Neural-network predictions (not first-principles results):

According to ML-DFT (r2SCAN), melt-quenched amorphous Lu30Si24Sb46 (at.%) (remark: a learned potential made the glass) has a zero-frequency dielectric constant of 20.4. At the ML-DFT (r2SCAN) level, melt-quenched amorphous (CaO)0.74(GeO2)0.16(ZrO2)0.1 (remark: a learned potential made the glass) shows a zero-frequency dielectric constant of 13.7. According to ML-DFT (r2SCAN), melt-quenched amorphous (SiO2)0.919(Ga2O3)0.081 (remark: a learned potential made the glass) has a zero-frequency dielectric constant of 4.34. According to ML-DFT (r2SCAN), melt-quenched amorphous (P2O5)0.208(Al2O3)0.208(HfO2)0.4(Nb2O5)0.184 (remark: a learned potential made the glass) has a zero-frequency dielectric constant of 10.5. At the ML-DFT (r2SCAN) level, melt-quenched amorphous In2As45Se53 (at.%) (remark: a learned potential made the glass) shows a zero-frequency dielectric constant of 12.2. According to ML-DFT (r2SCAN), melt-quenched amorphous (TeO2)0.694(Nb2O5)0.118(ZrO2)0.129(Al2O3)0.059 (remark: a learned potential made the glass) has a zero-frequency dielectric constant of 20.1. At the ML-DFT (r2SCAN) level, amorphous Ge27S63Te10 (remark: a learned potential made the glass) shows a zero-frequency dielectric constant of 6.92. According to ML-DFT (r2SCAN), amorphous Cu71Al16Zn13 oxide (remark: a learned potential made the glass) has a zero-frequency dielectric constant of 12.3. According to ML-DFT (r2SCAN), melt-quenched amorphous Ge31As17Se52 (at.%) (remark: a learned potential made the glass) has a zero-frequency dielectric constant of 12.1. According to ML-DFT (r2SCAN), melt-quenched amorphous Si65H35 (mass density 2.115 g cm⁻³) (remark: a learned potential made the glass) has a zero-frequency dielectric constant of 12.4. At the ML-DFT (r2SCAN) level, melt-quenched amorphous (Nb2O5)0.42(HfO2)0.473(La2O3)0.107 (remark: a learned potential made the glass) shows a zero-frequency dielectric constant of 21.3. According to ML-DFT (r2SCAN), melt-quenched amorphous Ge12Si26Se62 (at.%) (remark: a learned potential made the glass) has a zero-frequency dielectric constant of 6.52.